Machine-learning estimates, not calculations

When Cd on Ga's site next to interstitial O in beta-Ga2O3 in C2/m is calculated with ML-estimated HSE06, the binding energy for (Cd_Ga-Oᵢ)[2+] from Cd_Ga[+] + Oᵢ[+] (energy cost of separating the pair) is 0.39 eV.

We ran ML-estimated HSE06 on the indium–phosphorus complex (In_Ge–P_Ge) in zinc-blende SiGe (ordered alloy structure) and found that its binding energy for (In_Ge-P_Ge)[0] from In_Ge[-] + P_Ge[+] (energy cost of separating the pair) is 0.4 eV.

When the gallium–copper complex (Ga_Si–Cuᵢ) in 4H-SiC in #186 is calculated with ML-estimated HSE06, the binding energy for (Ga_Si-Cuᵢ)[0] from Ga_Si[-] + Cuᵢ[+] (energy cost of separating the pair) is 0.8 eV.

We ran surrogate HSE06 on the chlorine–lithium complex (Cl_N–Li_B) in h-BN in #194 and found that its binding energy for EF at midgap (energy cost of separating the pair) is 4.61 eV.

When the tantalum–tungsten complex (Ta_Hf–W_Hf) in HfO₂ in #29 is calculated with surrogate HSE06, the binding energy for EF at the CBM (energy cost of separating the pair) is -2 eV.

We ran ML-estimated HSE06 on the hydrogen–lithium complex (Hᵢ–Liᵢ) in diamond cubic Si in #227 and found that its binding energy for neutral pair from neutral constituents (energy cost of separating the pair) is 1.59 eV.

When the fluorine–strontium complex (F_O–Sr_Si) in α-quartz SiO₂ in #154 is calculated with estimated HSE06, the binding energy for EF at the VBM (energy cost of separating the pair) is 1.05 eV.

We ran ML-HSE06 on the lanthanum–tin complex (La_Zr–Sn_Zr) in monoclinic ZrO₂ and found that its binding energy for EF at midgap (energy cost of separating the pair) is 0.24 eV.